# Neural-network predictions for known or invented materials

[ML-DFT (r2SCAN)] Tl2CuH2F8 [P21/c]: hole mass = 7.7 m_e
[ML-r²SCAN+rVV10 on a learned potential's paths] MgTi₂S₄ [C2/m], Mg hopping between interstitial positions, path: the easiest: migration barrier = 0.68 eV
[ML-hybrid DFT (HSE06)] Ba₃AlRhO₆ [R3̄c]: electronic permittivity = 4.20
[ML-DFT (r2SCAN)] a-La₀.₄₇Al₀.₃₈Hf₀.₁₅O₀.₈₅₄N₀.₄₈₁ (remark: a learned potential made the glass): static dielectric constant = 20.3
[ML-DFT (r2SCAN)] Au₃In₂Sb [Cmcm]: phonon-limited resistivity at 300 K = 20.8 μΩ cm
[an ML model of a dielectric-dependent hybrid + spin-orbit coupling] BiGaO₃/PbGe₀.₅Hf₀.₅O₃, strained to Ba₀.₅Ca₀.₅GeO₃ (001) (remark: this method failed a lab check): electron barrier from the first layer into the second = -0.30 eV
[an ML model of the study of adsorption in HSE06 (starting from r²SCAN+rVV10's structures)] CuZn₂AlS₄ (001) [I4̄2m]: adsorption energy of O by HSE06 = 2.24 eV
[ML-HSE06 with spin-orbit coupling where it matters, over all directions] Tl₂SiO₃ [P1̄], carriers: electrons: mean electron effective mass = 0.55 m_e
[ML-DFT (r2SCAN)] Ba₃GdRu₂O₉ [C2/c]: formation energy = -2.49 eV/atom
[ML-DFT (r2SCAN)] Pr₂Ir₅Sn₄ [Fmmm]: formation energy = -0.52 eV/atom
[ML-hybrid DFT (HSE06)] SrAl2As2 [P63/mmc]: estimated band gap = 0.63 eV
[ML-DFT (r2SCAN)] RbBe₂InCu₄Se₄S₂ [I4̄2m]: static dielectric constant = 10.8
[ML-hybrid DFT (HSE06)] Ra₅LiNb₃GeO₁₅ [P2₁]: estimated band gap = 4.53 eV
[ML-G0W0 with spin-orbit coupling] CoGa2S4 [I-42m]: estimated band gap = 2.62 eV
[ML-DFT (r2SCAN)] Cr [Im-3m], dilute Ti solute: heat of solution from its element = 0.39 eV
[ML-r²SCAN+rVV10] a-Bi₂₅Te₆₀Se₁₅ (remark: a learned potential made the glass): formation energy = -0.07 eV/atom
[ML-r²SCAN+rVV10] K₆CuPt₃Cl₁₄ [P1̄] (remark: without LO-TO splitting): highest zone-center phonon frequency = 347 cm-1
[ML-r²SCAN+D3] a-As₃₂Ga₁₇S₅₁ (remark: a learned potential made the glass): formation energy = -0.28 eV/atom
[ML-DFT (r2SCAN)] FeMo₃S₄ [P1̄], neutral Mo vacancy (V_Mo), Mo-rich chemical potentials: formation energy = 2.18 eV
[ML-r²SCAN+rVV10] cubic ScPtSb(100)/rhombohedral BaGeF₆(112̄0) interface (remark: this method failed a lab check): work of separation = 0.46 J/m²
[ML-DFT (r2SCAN)] HfZr2C2 [P-3m1]: formation energy = -0.85 eV/atom
[ML-r²SCAN+D3] amorphous Sb12Te88 (remark: a learned potential made the glass): estimated gap without tail states = 0.85 eV
[ML-DFT (r2SCAN)] VReLa₃ [P4/mmm]: estimated band gap = 0.00 eV
[ML-HSE06 on a learned potential's paths] BV₃O₉ [P2₁/m], migration of the B vacancy, ion charge: 3, path: the easiest: migration barrier = 2.07 eV
[ML-DFT (r2SCAN)] NaTl2Ca(GaO3)3 [R3]: electronic permittivity by r2SCAN = 4.20
[ML-r²SCAN+rVV10 with HSE06 band edges] cubic SrHg(100)/cubic C(111) Schottky contact (remark: this method failed a lab check): electron barrier = 4.06 eV
[ML-r²SCAN+rVV10] stack of two HgBi₂Te₄ monolayers (remark: this method failed a lab check): work of separation = 0.327 J/m²
[ML-DFT (r2SCAN)] CrIrSi₂ (010) [P2₁/c]: surface energy = 1.87 J/m2
[ML-hybrid DFT (HSE06)] a-As₂₇Sc₁₁Se₆₂ (remark: a learned potential made the glass): estimated gap without tail states = 2.22 eV
[ML-r²SCAN+rVV10] Sr₄SeTe₃ (311̄) [C2/m]: ionization energy = 4.68 eV
[ML-r²SCAN+rVV10 with HSE06 band edges] cubic ZrRu(100)/tetragonal SrO₂(001) Schottky contact (remark: this method failed a lab check): electron barrier = 2.24 eV
[ML-r²SCAN+rVV10] Ag(111) on top of MgTiO₃(0001) (remark: this method failed a lab check): work of separation = 0.73 J/m²